Rough figures, taken from calculations and perturbed at random

Calculations on substitutional fluorine on the oxygen sublattice next to nitrogen on the oxygen site in α-Al2O3 (R-3c) with approximate HSE06 yield a binding energy in the neutral charge state of 5.79 eV. Calculations on W replacing a Hf atom beside C replacing an O atom in monoclinic HfO2 (P21/c) with approximate HSE06 (remark: the host may rearrange around C_O–W_Hf(+8); C_O–W_Hf(+8) may not be converged; C_O–W_Hf can rearrange into a lower defect; the host may rearrange around C_O(+6); C_O(+6) may not be converged) yield a binding energy (positive if they attract) (C_O(+6) + W_Hf(+2) → C_O–W_Hf(+8)) of -2.54 eV. With approximate HSE06, we obtain for Cd occupying one Ga site and the Ca-on-Ga substitution side by side in wurtzite GaN (P63mc) a charge-conserving binding energy for Ca_Ga(0) + Cd_Ga(0) → Ca_Ga–Cd_Ga(0) of 0.53 eV. Calculations on the first-neighbour pair formed by Cl occupying one O site and one Al atom in place of a host Ga atom in β-Ga2O3 with approximate HSE06 yield a binding energy (positive if they attract) (Fermi level at mid-gap) of 0.08 eV. With approximate HSE06, we obtain for Hf on Al's site next to a vacancy of Al in w-AlN (remark: v_Al can rearrange into a lower defect) a binding energy for E_F pinned at the valence band's top of -0.22 eV. Calculations on Ge on Zr's site next to La on Zr's site in monoclinic ZrO2 (P21/c) with approximate HSE06 yield a binding energy (positive if they attract) (Ge_Zr(0) + La_Zr(0) → Ge_Zr–La_Zr(0)) of 0.74 eV. Calculations on a phosphorus-for-silicon substitution paired with a vanadium-for-silicon substitution in 4H-SiC with approximate hybrid DFT (HSE06) yield a binding energy ((P(Si)–vanadium(Si))^{+} from P(Si)^{+} + vanadium(Si)^{0}, energy cost of separating the pair) of 0.55 eV. Calculations on the first-neighbour pair formed by C at a site normally held by Si and the O_i defect in SiGe, ordered as zinc blende (the real alloy is random) with approximate HSE06 (remark: C_Si–O_i(0) can rearrange into a lower defect; C_Si(0) can rearrange into a lower defect) yield a binding energy at E_F = the valence band's top of 0.54 eV. With approximate HSE06, we obtain for one Mg atom in place of a host Si atom paired with Ga occupying one Si site at nearest-neighbour distance in α-quartz SiO2 (remark: the host may rearrange around Mg_Si(0)) a binding energy for Ga_Si(-1) + Mg_Si(0) → Ga_Si–Mg_Si(-1) of 1.4 eV.